Approximate values: calculated results with some random noise added.

Our approximate HSE06 estimate of the binding energy E$_b$ for Fermi level at the conduction band minimum (positive = bound) for C on O's site next to Zr on Al's site in α-Al2O3 (R-3c) (remark: C_O–Zr_Al(-3) has rearranged away from the named sites; the host may rearrange around C_O–Zr_Al(-3)) is 0.17 eV.
Within approximate r2SCAN, the binding energy E$_b$ for Ca$_{\mathrm{Hf}}$′′ + Y$_{\mathrm{Hf}}$′ ⇌ (Ca$_{\mathrm{Hf}}$-Y$_{\mathrm{Hf}}$)′′′ (positive = bound) for an yttrium–calcium defect pair (Y$_{\mathrm{Hf}}$–Ca$_{\mathrm{Hf}}$) in baddeleyite-type hafnium oxide comes to about -0.3 eV.
As for Al on Hf's site next to Y on Zr's site in HfZrO4 (Pc, an ordered alloy) (remark: the host may rearrange around Al_Hf–Y_Zr(0)), the binding energy E$_b$ for Al$_{\mathrm{Hf}}^{×}$ + Y$_{\mathrm{Zr}}^{×}$ ⇌ (Al$_{\mathrm{Hf}}$-Y$_{\mathrm{Zr}}$)$^{×}$ (positive = bound) with approximate HSE06 comes out at 1.09 eV.
In this work, the binding energy E$_b$ for Fermi level at the host's own trapped hole's level (positive = bound) for a zinc–beryllium defect pair (Zn$_{\mathrm{Ga}}$–Be$_{\mathrm{Ga}}$) in monoclinic gallium oxide (remark: the host may rearrange around Be_Ga–Zn_Ga(+2)) at the approximate HSE06 level is about 0.2 eV.
For the binding energy E$_b$ for Si$_{\mathrm{Hf}}^{×}$ + V$_{\mathrm{Hf}}^{×}$ ⇌ (Si$_{\mathrm{Hf}}$-V$_{\mathrm{Hf}}$)$^{×}$ (positive = bound) of a vacancy–silicon defect pair (V$_{\mathrm{Hf}}$–Si$_{\mathrm{Hf}}$) in hafnon (hafnium silicate), approximate HSE06 yields 2.37 eV.
The predicted binding energy E$_b$ for Fermi level at the valence band maximum (positive = bound) for a vacancy–aluminum defect pair (V$_{\mathrm{Zn}}$–Al$_{\mathrm{Zn}}$) in IGZO (P2/m, ordered arrangement of the alloy atoms) (remark: the host may rearrange around Al_Zn–v_Zn(+2); a lower state of Al_Zn–v_Zn(+2) may be missing; the host may rearrange around v_Zn(+1); a lower state of v_Zn(+1) may be missing), using approximate HSE06, is about 0.1 eV.
For a nitrogen–carbon defect pair (N$_{\mathrm{O}}$–C$_{\mathrm{O}}$) in baddeleyite-type hafnium oxide (remark: a level of C_O–N_O may be missing), we find the approximate PBE0 binding energy E$_b$ for C$_{\mathrm{O}}^{••••}$ + N$_{\mathrm{O}}$′ ⇌ (C$_{\mathrm{O}}$-N$_{\mathrm{O}}$)$^{•••}$ (positive = bound) to be 3.3 eV.
As for an oxygen divacancy (V$_{\mathrm{O}}$–V$_{\mathrm{O}}$) in monoclinic zirconia, the binding energy E$_b$ for V$_{\mathrm{O}}$′ + V$_{\mathrm{O}}$′ ⇌ (V$_{\mathrm{O}}$-V$_{\mathrm{O}}$)′′ (positive = bound) with approximate PBE0 comes out at 0.15 eV.
At the approximate HSE06 level, the binding energy E$_b$ for Cl$_{\mathrm{O}}^{•}$ + V$_{\mathrm{Zn}}$′ ⇌ (Cl$_{\mathrm{O}}$-V$_{\mathrm{Zn}}$)$^{×}$ (positive = bound) for Cl on O's site next to a vacancy of Zn in wurtzite ZnO (P63mc) is 1.4 eV.
With exchange and correlation described by approximate HSE06, the binding energy E$_b$ for S$_{\mathrm{N}}^{•}$ + Sc$_{\mathrm{Ga}}^{×}$ ⇌ (S$_{\mathrm{N}}$-Sc$_{\mathrm{Ga}}$)$^{•}$ (positive = bound) for a scandium–sulfur defect pair (Sc$_{\mathrm{Ga}}$–S$_{\mathrm{N}}$) in gallium nitride is about -0.04 eV.
For reference, the approximate HSE06 binding energy E$_b$ for Fermi level at the conduction band minimum (positive = bound) for a chlorine–aluminum defect pair (Cl$_{\mathrm{Te}}$–Al$_{\mathrm{Zn}}$) in zinc telluride (remark: Al_Zn–Cl_Te(-2) can rearrange into a lower defect; the host may rearrange around Al_Zn–Cl_Te(-2); Al_Zn–Cl_Te can rearrange into a lower defect; the host may rearrange around Cl_Te(-1)) is about 1.02 eV.
Density functional theory with approximate HSE06 puts the binding energy E$_b$ for O$_{\mathrm{C}}^{•}$ + O$_{\mathrm{C}}^{•}$ ⇌ (O$_{\mathrm{C}}$-O$_{\mathrm{C}}$)$^{••}$ (positive = bound) for an oxygen–oxygen defect pair (O$_{\mathrm{C}}$–O$_{\mathrm{C}}$) in 3C-silicon carbide (F$\bar{4}$3m) at 0.9 eV.
Note that the approximate HSE06 binding energy E$_b$ for Fermi level in the middle of the gap (positive = bound) for a fluorine–fluorine defect pair (F$_{\mathrm{O}}$–F$_{\mathrm{O}}$) in α-alumina is about -0.3 eV.
The binding energy E$_b$ for N$_{\mathrm{O}}^{×}$ + Sn$_{\mathrm{Ga}}^{•}$ ⇌ (N$_{\mathrm{O}}$-Sn$_{\mathrm{Ga}}$)$^{•}$ (positive = bound) for a tin–nitrogen defect pair (Sn$_{\mathrm{Ga}}$–N$_{\mathrm{O}}$) in IGZO (P2/m, ordered arrangement of the alloy atoms), according to approximate PBE0, is about -0.28 eV.
Note on a silicon–sulfur defect pair (Si$_{\mathrm{Zn}}$–S$_{\mathrm{O}}$) in zinc oxide: binding energy E$_b$ for Fermi level in the middle of the gap (positive = bound) with approximate HSE06 is -0.78 eV.
Turning to S on O's site next to interstitial Li in alpha-quartz SiO2 (P3221) (remark: the host may rearrange around S_O–Li_i(-1); the host may rearrange around Li_i(-1)), the approximate HSE06 binding energy E$_b$ for Fermi level at the conduction band minimum (positive = bound) amounts to about 0.8 eV.
For In on Sn's site next to Sb on Sn's site in rutile SnO2 (P42/mnm), the binding energy E$_b$ for Fermi level in the middle of the gap (positive = bound) expected from approximate HSE06 is about 0.2 eV.
Entry for Ag on Cd's site next to a vacancy of Cd in zinc-blende CdTe (F-43m) (remark: Ag_Cd–v_Cd can rearrange into a lower defect): approximate HSE06 binding energy E$_b$ for Ag$_{\mathrm{Cd}}$′ + V$_{\mathrm{Cd}}^{×}$ ⇌ (Ag$_{\mathrm{Cd}}$-V$_{\mathrm{Cd}}$)′ (positive = bound) = about 0.35 eV.
